Estimated by a model fitted to DFT

Q: What does ML-HSE06 give for Na on Hf's site next to Sc on Hf's site in monoclinic HfO2?
A: The energy lowering upon pairing, Na_Hf(-3) + Sc_Hf(-1) → Na_Hf–Sc_Hf(-4) is -0.55 eV.